{"formula": "monoclinic CuZrTaO5", "sg": "C2/m, #12", "xc": "ML-r²SCAN", "bulk modulus [GPa]": 87}
{"formula": "monoclinic Li25Al2Ga3F40", "sg": "P2_1/c, #14", "xc": "ML-r²SCAN", "bulk modulus [GPa]": 63}
{"formula": "tetragonal NaCa2Ge2", "sg": "P4/mbm, #127", "xc": "ML-r²SCAN", "bulk modulus [GPa]": 38.1}
{"formula": "orthorhombic MgGa2Te4", "sg": "Cccm, #66", "xc": "ML-r²SCAN", "bulk modulus [GPa]": 27.4}